ML-r2SCAN+rVV10 predicts that orthorhombic RbKTe [Pnma] has a vibrational free energy at 200 K of -32.9 meV/atom.
ML-r2SCAN+rVV10 with HSE06 band edges predicts that a TaON(11-1) (P21/c)/InSe(0001) (R3m) heterostructure has an E_c(TaON) - E_c(InSe) of 0.55 eV.